Estimates, from a fitted model

For each compound: ML-estimated energy gap [eV]; ML-estimated average volume per atom [Å³/atom]; ML-estimated heat conductivity [W/(m K)]
Cu₄Sb₃AlSe₈: 1.07 23 1.1
CsAg₅Te₁.₄₁Se₁.₅₉: 0.64 26 0.17
KV₂F₇: 3.85 13.4 2.8
cesium selenide: 3.26 44 0.78
BaSiCu₂S₄: 3.16 21 0.9
Y₄InSbS₉: 1.96 22 0.8
CsGdMgO₃: 5.48 17.1 1.8
EuCu₂SiSe₄: 2.18 23 1.1
Hf₂N₂O: 2.90 12.5 10
Ba0.1Sr1.9ZnSi2O7: 6.40 13.8 2.2
AgHg₂PO₅: 2.71 14.1 1.4
Sr2ZnAg2(SO)2: 2.28 17.4 1.5
BaScSn₄N₇: 2.06 14.1 5.8
Ti₃Te₈O₈: 1.18 19.1 2.5
Na₆InSb₃: 0.86 30 1.1
germanium diphosphide: 1.47 18.5 13